A fitted model's guesses for possibly hypothetical materials (not first-principles results):

| crystal | method | remark | elastic modulus [GPa] |
|---|---|---|---|
| amorphous Al55Hf32Ti13 oxide | ML-r2SCAN+rVV10 | a learned potential made the glass | 151 |
| a-SiGeBaON (22.8 at.% Si, 10.9 at.% Ge, 2.5 at.% Ba, 51.7 at.% O and 12.1 at.% N) | ML-r2SCAN+rVV10 | a learned potential made the glass | 76 |
| amorphous tantalum titanium niobium oxide (Ti/(Ta+Ti+Nb) = 0.42, Nb/(Ta+Ti+Nb) = 0.12) | ML-r2SCAN+rVV10 | a learned potential made the glass | 97 |
| a-Se-Te-Ge-Sb (14 at.% Te, 13 at.% Ge and 11 at.% Sb, balance Se) | ML-r2SCAN+rVV10 | a learned potential made the glass | 16 |
| amorphous Fe43Si34Y23 oxynitride with 24% N | ML-r2SCAN+rVV10 | a learned potential made the glass | 107 |
| Zr-Al metallic glass (12 at.% Al, balance Zr) | ML-r2SCAN | a learned potential made the glass; the modulus is about 15% above a fully relaxed glass's | 74 |
| a-Te-Ge-Se (24 at.% Ge and 23 at.% Se, balance Te) | ML-r2SCAN+rVV10 | a learned potential made the glass | 18 |
| a-Se-Si-Te (14 at.% Si and 11 at.% Te, balance Se) | ML-r2SCAN+rVV10 | a learned potential made the glass | 13 |
| amorphous tellurium hafnium oxide (Te0.51Hf0.49O2) | ML-r2SCAN+rVV10 | a learned potential made the glass | 71 |
| amorphous Al61Zr25La14 oxynitride with 35% N | ML-r2SCAN+rVV10 | a learned potential made the glass | 140 |
| amorphous zinc silicon oxide (Si/(Zn+Si) = 0.39) | ML-r2SCAN+rVV10 | a learned potential made the glass | 78 |
| amorphous zirconium lead oxide (Zr0.93Pb0.07O1.93) | ML-r2SCAN+rVV10 | a learned potential made the glass | 130 |